Surrogate-model predictions

Calculations on the Ti_Ge-V_Ge pair in germanium with estimated HSE06 (remark: shallow levels aren't counted) yield a transition level for 0/-1 relative to the VBM of 0.07 eV.

With ML-predicted HSE06, we obtain for Ni at a site normally held by Be next to the O vacancy in wurtzite BeO (remark: shallow levels aren't counted) a thermodynamic charge transition level (0/-1) from the valence band of 6.04 eV.

Calculations on the V_O-Zr_i complex in HfZrO4 (space group Pc) (an ordered alloy) with surrogate HSE06 (remark: shallow levels aren't counted) yield a ε(-2/-4) − E_V of 5.45 eV.

Calculations on the Ca_Si-V_O pair in quartz (SiO2) (space group P3221) with estimated HSE06 (remark: shallow levels aren't counted) yield a thermodynamic +1/0 level above the valence band of 2.09 eV.

Calculations on Ga on Si's site next to In on Ge's site in SiGe, ordered as zinc blende (the real alloy is random) with ML-predicted HSE06 (remark: shallow levels aren't counted) yield a transition level above valence band (-1/-2) of 0.38 eV.

With ML-predicted HSE06, we obtain for a complex of Si on the N sublattice and In on the Ga sublattice at nearest-neighbour separation in wurtzite GaN (remark: shallow levels aren't counted) a transition level above valence band (+1/0) of 1.15 eV.

With ML-HSE06, we obtain for the V_Si-Cu_i pair in 4H-SiC (remark: shallow levels aren't counted) a transition level above valence band (+1/0) of 0.24 eV.

Calculations on Fe substituting for Al paired with a Fe atom occupying an Al site in wurtzite AlN with ML-HSE06 (remark: shallow levels aren't counted) yield a thermodynamic -1/-2 level above the valence band of 3.99 eV.

With ML-HSE06, we obtain for a Br atom occupying a N site paired with a H interstitial in beta-Si3N4 (remark: shallow levels aren't counted) a transition level above valence band (-1/-3) of 5.76 eV.

Calculations on Ga on Ti's site next to Zr on Ti's site in rutile TiO2 with surrogate HSE06 (remark: shallow levels aren't counted) yield a position of the 0/-1 level above the VBM of 0.34 eV.

With ML-HSE06, we obtain for Cl at an interstitial site and a single Ge atom replacing C side by side in diamond (C) (remark: shallow levels aren't counted) a (0/-1) level measured from the valence band maximum of 4.17 eV.

With ML-estimated HSE06, we obtain for Sb replacing a Mg atom beside Al substituting for Mg in MgO (space group Fm-3m) (remark: shallow levels aren't counted) a ε(+3/+2) referenced to the valence band edge of 2.59 eV.

With ML-HSE06, we obtain for a single Mn interstitial and a single P atom replacing Al side by side in α-Al2O3 (space group R-3c) (remark: shallow levels aren't counted) a transition level above valence band (-3/-4) of 7.89 eV.

Calculations on the F_S-Ga_S pair in sphalerite (ZnS) with ML-predicted HSE06 (remark: shallow levels aren't counted) yield a (+1/0) level measured from the valence band maximum of 1.2 eV.

Calculations on Ca on the Zr sublattice paired with an interstitial C atom at nearest-neighbour distance in monoclinic ZrO2 with surrogate HSE06 (remark: shallow levels aren't counted) yield a location of ε(-2/-3) above the valence band edge of 4.06 eV.

With ML-estimated HSE06, we obtain for Al on the In site paired with a N interstitial in bixbyite In2O3 (remark: shallow levels aren't counted) a transition level above valence band (+3/+2) of 0.5 eV.

With ML-HSE06, we obtain for the Be_Hf-Si_Hf pair in ferroelectric orthorhombic HfO2 (remark: shallow levels aren't counted) a ε(+2/+1) above the valence band maximum of 0.58 eV.

With estimated HSE06, we obtain for the nearest-neighbour pair of Br occupying one O site and the Cd-on-Si substitution in HfSiO4 (space group I41/amd) (remark: shallow levels aren't counted) a thermodynamic 0/-1 level above the valence band of 1.82 eV.

Calculations on Ag on Si's site next to a vacancy of Si in diamond cubic Si with estimated HSE06 (remark: shallow levels aren't counted) yield a 0/-1 level, VBM-referenced of 0.41 eV.

With ML-HSE, we obtain for nitrogen incorporated on the oxygen sublattice adjacent to a vanadium interstitial defect in β-Ga$_{2}$O$_{3}$ (remark: shallow levels aren't counted) a (+/0) CTL above the VBM of 3.69 eV.

With ML-estimated HSE06, we obtain for a nearest-neighbor pair of a vacancy on the O site and Ni substituting for Sc in cubic Sc2O3 (space group Ia-3) (remark: shallow levels aren't counted) a 0/-1 thermodynamic level (from VBM) of 4.21 eV.

Calculations on the nearest-neighbour pair of the Cl_N substitutional defect and one Zr atom in place of a host Si atom in sinoite (Si2N2O) with ML-HSE06 (remark: shallow levels aren't counted) yield a transition level above valence band (-1/-2) of 5.62 eV.

Calculations on the first-neighbour pair formed by the F-on-As substitution and substitutional B on the Ga site in zinc-blende GaAs with ML-predicted HSE06 (remark: shallow levels aren't counted) yield a ε(+2/0) − E_V of 0.69 eV.

Calculations on Sr on Sn's site next to interstitial Cu in rutile SnO2 (space group P42/mnm) with ML-estimated HSE06 (remark: shallow levels aren't counted) yield a E(+1/0) − E_VBM of 1.05 eV.